Estimates, from a fitted model

Each compound, then its ML-estimated lattice parameter a [Å]
RbMnCO3F (P-62m) is 6.178
Pr2PbAu2 (P4/mbm) is 7.97
CrZn2.5Ca0.5 (Pm-3m) is 6.89
Ba2GdGeAs (I4/mmm) is 6.54
La3CoAlS7 (P63) is 10.19
RbSn2Cl5 (I4/mcm) is 8.30
CrCo2Ge Heusler alloy is 5.659
Li2AgYF6 (Fm-3m) is 6.184
SrAs (P-62m) is 8.33
CsZnF3 (P63/mmc) is 5.750
Tl2SiHgP4 (I-42m) is 6.32
ZrAuRuAs (P4/nmm) is 5.279
K4Cd3F12 (I41/amd) is 5.445
EuMg3SiP4 (I41/a) is 7.99
Fe4SiY (P6/mmm) is 5.341
YSiIr4 (F-43m) is 7.00
CoRhZnGa (Fm-3m) is 5.435
MgMn2 (Fd-3m) is 6.302
Co2CdSn0.3Sb0.7 (Fm-3m) is 5.768
SrMg2Se3 (P-3m1) is 4.247
TmAgSn0.98Ge0.02 (P-62m) is 6.40
Ba2NbSO6 (Fm-3m) is 7.75
CsBe4Ga4B12O28 (P-43m) is 7.73